Estimated by a model fitted to DFT

- Ta5B6(111) [Cmmm] on top of Ti3AlN(100) [Pm-3m]: estimated r2SCAN+rVV10 interface separation energy 3.47 J/m²
- LiAlSi(110) [F-43m] on top of cadmium selenide (110) [F-43m]: estimated r2SCAN+rVV10 interface separation energy 1.41 J/m²